Values estimated by a neural network for possibly hypothetical materials.

formula & space group & method & result \\
\hline
NbBa2(N3)5 & P2/c & ML-r²SCAN shifted to the HSE06 gap & Abbe coefficient 13.3 \\
monoclinic SrPd3As2 & C2/m, no. 12 & ML-r²SCAN & volume-normalised absorption cross-section of a small spherical particle in water over 700–1350 nm 6.89 μm²/μm³ \\
tetragonal CuZn2GaSe4 & P4/nbm, no. 125 & ML-r²SCAN & lattice vibrational free energy at 50 K 27.3 meV/atom \\
Sr2CaNi4 & R-3m & ML-r²SCAN+rVV10 & predicted band gap including spin-orbit coupling 0.01 eV \\